# A fitted model's guesses for real and hypothetical materials (not simulated directly)

With ML-DFT (r2SCAN), we obtain for HfSr in contact with HfO2 (remark: a learned potential made the glass) a rigid work of separation of 2.66 J m-2.

Calculations on Ca4NaS4Si [Pban, no. 50] with ML-DFT (r2SCAN) yield a mean κ_lat at 300 K with no phonon–isotope scattering (r2SCAN phonon BTE) of 4.8 W m-1 K-1.

With ML-DFT (r2SCAN), we obtain for CaO5Zr2 [Pbam, no. 55] a mean κ_lat at 300 K with no phonon–isotope scattering (r2SCAN phonon BTE) of 2.02 W m-1 K-1.

With ML-r2SCAN+rVV10, we obtain for an AlSb(110) (F-43m)/LuN(100) (Fm-3m) junction (remark: this method failed a lab check) a work of separation of 0.73 J m-2.

With ML-DFT (r2SCAN), we obtain for AlAu3Pd4 [I4/mmm, no. 139] a modulus of rigidity (G) of 43.8 GPa.

With ML-hybrid DFT (HSE06), we obtain for the (001) surface plane of C20H40CuN6O6 [P-1, no. 2] (from the bulk band edges) an IP of 5.70 eV.

Calculations on the (103) surface plane of tetragonal strontium bismuth tantalum oxide with ML-DFT (r2SCAN) yield an IP of 6.43 eV.

With ML-hybrid DFT (HSE06), we obtain for GaOPSe3 [P1, no. 1] a predicted electronic band gap of 2.91 eV.